- Ba2Cd2Hg3Se4S3 (#82): ML-r²SCAN+rVV10 formation energy -1.0 eV per atom
- Mg3Cd2O5 (Pna21): ML-r²SCAN formation energy -2.2 eV per atom